# ML estimates for known or invented materials (not calculations)

formula & symmetry & method & remark & result \\
\hline
ZnAl$_{2}$O(RhO$_{3}$)$_{2}$ & R32, rhombohedral & ML-DFT-r2SCAN & - & average electron effective mass 1.8 m₀ \\
C$_{16}$H$_{19}$ClN$_{2}$O$_{2}$ & P2$_{1}$, monoclinic & ML-r²SCAN+rVV10 & - & estimated energy gap 3.6 eV \\
SrYAgSe$_{3}$ & Cmcm, orthorhombic & ML-DFT-HSE06 & - & optical permittivity ε$_{opt}$ 6.4 \\
P4/mmm TiAl(101) on P-3m1 Ho2O2Se(0001) & - & ML-r²SCAN+rVV10 with HSE06 band edges & this method failed a lab check; 4f levels left out & electron injection barrier 0.8 eV \\
ReMo$_{3}$Te$_{2}$In$_{2}$S$_{4}$ & P3m1, trigonal & ML-r²SCAN+rVV10 & - & bare plasma frequency ω$_{pl}$ 1.4 eV \\
CaInF$_{6}$ & Fm$\bar{3}$m, cubic & ML-DFT-HSE06 & - & estimated energy gap 0.0 eV \\
interface between MoAl$_{5}$ and SiGe(110) & - & ML-r²SCAN with HSE06 band edges & this method failed a lab check & electron injection barrier 0.7 eV \\
Y8Cu4MnFe3O20 & Pm & ML-r²SCAN+U & - & bulk elastic modulus 146 GPa \\